# Values estimated by a neural network for materials that may not exist (not simulated directly)

ML-DFT (r2SCAN) run on YEuRuO4 in I4mm finished: C13 = 109 GPa
ML-DFT (r2SCAN) run on CsNaEuTaO5 in P4/nmm finished: C13 = 49 GPa
ML-r²SCAN+rVV10 run on CdTeSe4 in P2/m finished: C13 = 20 GPa
ML-r²SCAN+rVV10 run on C12H16OSi in P21 finished: C13 = 7 GPa
ML-DFT (r2SCAN) run on MoMnP2 in Pmn21 finished: C13 = 78 GPa
ML-r²SCAN+rVV10 run on C26H10F2N4Se2 in P-1 finished: C13 = 11 GPa
ML-DFT (r2SCAN) run on TaRu5 in P-62m finished: C13 = 199 GPa
ML-r²SCAN+U run on Ba3Pt2O6 in P-3m1 finished: C13 = 53 GPa
ML-r²SCAN+rVV10 run on LiCu2SbTe4 in I-42m finished: C13 = 35 GPa
ML-DFT (r2SCAN) run on Ca2In2Ga in C2/m finished: C13 = 22 GPa
ML-DFT (r2SCAN) run on SrCs2TeO2F4 in P-1 finished: C13 = 18 GPa
ML-r²SCAN+rVV10 run on Sc3Si4Bi3 in Pmm2 finished: C13 = 38 GPa
ML-DFT (r2SCAN) run on Ca4NiCuP2 in Pm finished: C13 = 31 GPa
ML-DFT (r2SCAN) run on Pd5CuP in P4/mmm finished: C13 = 138 GPa
ML-DFT (r2SCAN) run on CaTaIr2 in P4/mmm finished: C13 = 98 GPa
ML-DFT (r2SCAN) run on SrAg2SiS4 in I222 finished: C13 = 38 GPa
ML-DFT (r2SCAN) run on YScZnInAs4Pd2 in I-4m2 finished: C13 = 68 GPa
ML-r²SCAN+U run on SnSrO2 in P3121 finished: C13 = 39 GPa
ML-DFT (r2SCAN) run on Ba2AgZn4Si3 in P-4m2 finished: C13 = 45 GPa
ML-r²SCAN+rVV10 run on Ge2O3 in R-3 finished: C13 = 13 GPa
ML-DFT (r2SCAN) run on TiAl5B4 in C2/m finished: C13 = 38 GPa
ML-r²SCAN+rVV10 run on PuSc2TiCuTe8 in P2/m finished: C13 = 24 GPa
ML-DFT (r2SCAN) run on YZrN in P-6m2 finished: C13 = 47 GPa
ML-DFT (r2SCAN) run on ScAu2P4 in Fddd finished: C13 = 61 GPa
ML-DFT (r2SCAN) run on Ca4SnO2 in Pnma finished: C13 = 31 GPa
ML-DFT (r2SCAN) run on Cu4Pt5Ga in P4/mmm finished: C13 = 193 GPa
ML-DFT (r2SCAN) run on IrInSi3P4 in P1 finished: C13 = 69 GPa
ML-r²SCAN+rVV10 run on Ti2Al3Se5O in I4 finished: C13 = 34 GPa
ML-DFT (r2SCAN) run on Mg6Mn4Al7 in R3m finished: C13 = 27 GPa
ML-DFT (r2SCAN) run on Sr3Hf2Cr2Ag2O14 in P4/nmm finished: C13 = 65 GPa
ML-DFT (r2SCAN) run on Y2Hf2Ir3 in R-3m finished: C13 = 97 GPa
ML-DFT (r2SCAN) run on Sc8P4Te3 in C2/m finished: C13 = 44 GPa